Values estimated by a neural network.

ML-r2SCAN+rVV10 run on C₁₄H₁₆CrO₂P₂S₄ in P1̄ finished: electron effective mass m* = 8 mₑ
ML-DFT (r2SCAN) run on Sr₂TeO₅ in C2/c finished: electron effective mass m* = 0.5 mₑ
ML-DFT (r2SCAN) run on Sc₂IF₅ in P4/mbm finished: electron effective mass m* = 3 mₑ
ML-r2SCAN+rVV10 run on RbInI2 in P3c1 finished: electron effective mass m* = 0.5 mₑ
ML-DFT (r2SCAN) run on SrBiO₂I in Cmcm finished: electron effective mass m* = 0.7 mₑ
ML-DFT (r2SCAN) run on NpB₆O₁₂ in P4̄m2 finished: electron effective mass m* = 23 mₑ
ML-r2SCAN+rVV10 run on Ge₁₁H₁₁NSe₆ in P1̄ finished: electron effective mass m* = 0.7 mₑ
ML-DFT (r2SCAN) run on Ag₂GaSbSe₄ in Pmn2₁ finished: electron effective mass m* = 0.4 mₑ
ML-r2SCAN+U run on Mg3Mn12ZnCu4O32 in Cmm2 finished: electron effective mass m* = 4 mₑ
ML-r2SCAN+rVV10 run on C₂₂H₁₈CoN₂O₁₀ in P1̄ finished: electron effective mass m* = 6 mₑ
ML-r2SCAN+rVV10 run on C₆H₃Ag₂BrO₄S in P2₁/c finished: electron effective mass m* = 3 mₑ
ML-r2SCAN+rVV10 run on Ba₂MnSe₃ in Cmcm finished: electron effective mass m* = 0.6 mₑ
ML-r2SCAN+rVV10 run on Sb9H14ClSO4 in P-1 finished: electron effective mass m* = 1.0 mₑ
ML-DFT (r2SCAN) run on Ca₃P₂O₈ in C2/c finished: electron effective mass m* = 0.6 mₑ
ML-DFT (r2SCAN) run on TlCa2RhF6 in R-3 finished: electron effective mass m* = 4 mₑ
ML-DFT (r2SCAN) run on K2Cu2ZrS4 in C2/m finished: electron effective mass m* = 0.6 mₑ